- monolayer ZrS3 on ZrN(100): ML-r2SCAN+rVV10 with HSE06 band edges (remark: this method failed a lab check) electron barrier 0.19 eV
- SiO2 with a Pd3Ni overlayer: ML-r²SCAN (remark: a learned potential made the glass; this method failed a lab check) effective work function 4.72 eV
- K2 S4 W1 in Pnma: ML-r2SCAN and r2SCAN+rVV10 static dielectric constant 7.5
- β-Al0.25Ga1.75O3/β-Al0.75In0.5Ga0.75O3 on β-Al0.5In0.25Ga1.25O3(−201): an ML model of a dielectric-dependent hybrid with spin–orbit coupling (remark: this method failed a lab check) hole barrier from the first layer into the second -0.27 eV
- BeCl2 in Ibam, S on Cl's site: ML-HSE06 (remark: further charges may be stable) transition level above valence band (+1/0) 1.37 eV
- cubic CrN(100) grown on orthorhombic Sr3As4(110): ML-r2SCAN+rVV10 with HSE06 band edges valence offset (film less substrate) -0.38 eV
- CuAu(101)/baddeleyite-type ZrO2(001): ML-r2SCAN+rVV10 with HSE06 band edges electron barrier 1.46 eV
- GaAs(001) covered by V2B3: ML-r2SCAN with HSE06 band edges (remark: this method failed a lab check) electron barrier 0.62 eV
- Mg1 O4 Y2 in C2/m: ML-GW (G0W0@r2SCAN) predicted band gap 6.10 eV
- Cl1 Ga1 Ge1 in Cmcm: ML-HSE06 predicted band gap 0.87 eV
- Mn2 O6 Ru1 Sb1 in P21/c: ML-r²SCAN hole mass 4.5 m_e
- Bi1 O6 Sb1 Sr2(11-20) surface in R-3, from the bulk band edges: ML-r²SCAN ionization potential 5.33 eV